# ML estimates for materials that may not exist (not simulated directly)

Calculations on a Br-on-O substitution in monoclinic calcium metastannate in C2/c, no. 15 with ML-HSE06 (remark: further charges may be stable) yield a (0/-) acceptor level above the valence band of 3.85 eV. With ML-r2SCAN, we obtain for WCoBi2 in P2/m an orientation-averaged linear expansion coefficient α(300 K) of 14.2 ppm/°C. With ML-r2SCAN, we obtain for the LaPt₂/Ge(001) interface an interfacial energy γ of 0.14 J/m². Calculations on hexagonal Cs₅F₁₅Mg₄Ra in P6₃/mmc, no. 194 with ML-HSE06 yield an estimated energy gap of 8.77 eV. Calculations on orthorhombic Ga₅Sc in Cmmm, no. 65 with ML-r2SCAN yield an estimated energy gap of 0.00 eV. Calculations on orthorhombic CdCsH₄K in Cmcm, no. 63 with ML-HSE06 yield an estimated energy gap of 4.03 eV. Calculations on glassy Mg₀.₅₇Ga₀.₄₃O₁.₀₁N₀.₁₄ with ML-r2SCAN (remark: a learned potential made the glass) yield a formation energy per atom (ΔE_f) of -2.28 eV atom⁻¹. With an ML model of the study of a defect (r²SCAN, against HSE06's band edges), we obtain for an Al-on-Cd substitution in orthorhombic CdGeK₂S₄ in Pmn2₁, no. 31 (remark: further charges may be stable) an E_form (mid-gap Fermi level, growth conditions favoring the defect) of 0.32 eV.